{"formula": "HfRu(CN)6", "sg": "Fm-3m", "case": "(100) surface", "xc": "ML-r2SCAN meta-GGA", "ionisation energy [eV]": 7.09}